formula & method & remark & formation energy [eV/atom] \\
\hline
a-C-H-Si (35 at.% H and 25 at.% Si, balance C, mass density 1.553 g cm⁻³) & ML-r²SCAN+rVV10 & a learned potential made the glass & 0.09 \\
amorphous Ta0.46Cu0.32Zr0.11B0.11 alloy & ML-r²SCAN & a learned potential made the glass & 0.04 \\